Neural-network predictions for materials that may not exist (not calculations).

crystal & symmetry & functional & interband part of Im ε(ω) at a photon energy of 5 eV \\
\hline
YTaCo$_{8}$Ni$_{10}$ & P$\bar{6}$m2 & ML-DFT-r2SCAN & 6.60 \\
Sr$_{2}$NiGe$_{3}$ & Pmm2 & ML-DFT-r2SCAN & 6.87 \\
Nb6RhGa & Pm-3 & ML-DFT-r2SCAN & 10.9 \\
NbRh$_{2}$Ir & Amm2 & ML-DFT-r2SCAN & 11.0 \\
La$_{3}$AlC$_{3}$ & Pmma & ML-r2SCAN+rVV10 & 6.10 \\
Y$_{4}$Ni$_{2}$SiAu$_{4}$ & C2/m & ML-DFT-r2SCAN & 6.84 \\
Sr$_{2}$ZnIn$_{3}$ & Fmmm & ML-DFT-r2SCAN & 4.27 \\
CaRuZn$_{3}$ & Cmcm & ML-DFT-r2SCAN & 5.00 \\
HfPtTe & I4mm & ML-DFT-r2SCAN & 11.8 \\
Sc3Ru3Zn & Cmcm & ML-DFT-r2SCAN & 8.04 \\
Hf$_{6}$MoPt & I$\bar{4}$ & ML-DFT-r2SCAN & 9.3 \\
Er2Hf2ZrIr9Pt6 & P4/mmm & ML-DFT-r2SCAN & 11.7 \\